Estimates, from a fitted model

Columns: ML-estimated band-gap energy [electronvolts]; ML-estimated high-frequency permittivity; ML-estimated thermal conductivity λ [W/(m K)]; ML-estimated dielectric constant
SrRu2S6 | 0.73, 11, 6.2, 15.5
strontium barium iron selenide Sr0.2Ba0.8Fe1.79Se3 | 0.29, 7.7, 1.38, 16.1
aluminum gallium nitride Al0.82Ga0.18N | 5.4, 4.3, 25.0, 9.2
K0.5Tl0.5Cu4AsS4 | 1.7, 7.8, 0.62, 13.3
YbB(SbO4)2 | 3.6, 3.5, 5.3, 11.2
Mo0.44Se0.56W0.56S1.44 | 1.9, 12, 36.2, 12.2
Ag3As0.85Sb0.15Se3 | 1.8, 9, 0.242, 23.4
calcium zinc cadmium arsenide Ca2Zn0.6Cd0.4As2 | 1.4, 9, 1.45, 16.1